Estimated by a model fitted to DFT

According to ML-estimated r2SCAN+rVV10, KCl(110) (Fm-3m) on HfSiO4(100) (I41/amd) has a work of separation of 0.78 J/m².

At the ML-estimated r2SCAN+rVV10 level, Al(111) (Fm-3m) on BAs(111)A (F-43m) (remark: this method failed a lab check: work of separation) shows a work of separation of 1.8 J/m².

According to ML-estimated r2SCAN+rVV10, Sr2TiO4(001) covered by Al(111) (remark: this method failed a lab check: a work of adhesion's change between two substrates) has a work of separation of 1.07 J/m².

According to ML-estimated r2SCAN+rVV10, Fm-3m Au(100) on Cmcm YGe3(010) has a work of separation of 2.72 J/m².

According to ML-estimated r2SCAN+rVV10, Rh(001) on MoB(112) (α-MoB structure) (remark: this method has passed no lab check, and failed one on pairs that react) has a work of separation of 4.94 J/m².

According to ML-estimated r2SCAN+rVV10, Tb(0001) (P63/mmc) on PdCu3(100) (Pm-3m) has a work of separation of 3.49 J/m².

According to ML-estimated r2SCAN+rVV10, Sn-ended SrSnO3(010) covered by Rh(001) (remark: this method failed a lab check: a work of adhesion's change between two substrates) has a work of separation of 2.32 J/m².

According to ML-estimated r2SCAN+rVV10, NdSb(100) (Fm-3m) on DyH2(111) (Fm-3m) has a work of separation of 1.15 J/m².